Note: every value here is a machine-learned estimate of the named method's result; none was calculated or measured. Some random noise has been added.

Within surrogate HSE06, the binding energy (energy released when two neutral defects form a neutral pair) for the Cd-on-Ge substitution directly beside the Na-on-Si substitution in SiGe, ordered as zinc blende (the real alloy is random) comes to 1.74 eV.
If surrogate r2SCAN is used for the Na(110)/N-ended TaN(0001) (tungsten carbide structure) interface after the addition of 5.6 atoms/nm² of O (remark: not checked against measurements), the resulting relaxed work of separation (cost per unit area of detaching the film, with the impurity on the more favourable face) is 0.0 J/m2.
In the case of the Re(0001)-on-Hf-ended orthorhombic perovskite-type SrHfO3(010) interface carrying O at a coverage of 2/3 ML (remark: not checked against measurements), the relaxed interfacial work of separation from surrogate r2SCAN is 0.88 J/m2.
If you need the segregation energy for an interface between Y and Ge(111) containing S on a host lattice site (remark: an idealized interface), surrogate r2SCAN gives -4.8 eV.
The binding energy (energy released when two neutral defects form a neutral pair) that surrogate HSE06 assigns to the first-neighbour pair formed by Si substituting for O and the Na_Cu substitutional defect in Cu2O is -0.7 eV.
Based on surrogate r2SCAN, the relaxed film-substrate work of separation for In(101) bonded to β-gallia-type Al2O3(100) with 0.71 ML of O in between (remark: not checked against measurements) is estimated at 0.2 J/m2.
Surrogate r2SCAN | one Au atom in an interstitial position at the interface that Si(001) forms with Cr3Ga (remark: an idealized interface) | segregation energy per dopant atom | -2.8 eV
[surrogate HSE06] The neutral binding energy (referenced to the two isolated neutral defects, positive if pairing is favoured) for a pair of adjacent defects in GaP (F-43m) comprising an extra O atom between lattice sites and the La-on-Ga substitution is about 0.9 eV.
As for an interface holding S at a dose of 6.3e14 cm^-2 between Bi(0001) and B-ended aluminium diboride-type HfB2(0001) (remark: not checked against measurements), the relaxed work of adhesion with surrogate r2SCAN comes out at 0.3 J/m².
For Mg on a host lattice site at the Hf4CuSi4/SiGe(110) interface (remark: an idealized interface), surrogate r2SCAN gives the interfacial segregation energy as -2.8 eV.
Surrogate r2SCAN+rVV10 interfacial work of separation for the Na(110)/TiSi2(001) (C54 structure) stack with N impurities at 1.0e15 cm⁻² between the layers (remark: this method has passed no lab check, and failed one on pairs that react): 1.07 J/m2.
For reference, the surrogate HSE06 binding energy (separated minus paired, all defects neutral) for the nearest-neighbour configuration of a single O interstitial and B substituting for Ge in SiGe, ordered as zinc blende (the real alloy is random) is about 0.71 eV.
The binding energy (neutral pair relative to its separate neutral parts, positive if bound) obtained with surrogate HSE06 for the nearest-neighbour configuration of the C_i defect and N on the S sublattice in zinc-blende ZnS is 4.52 eV.
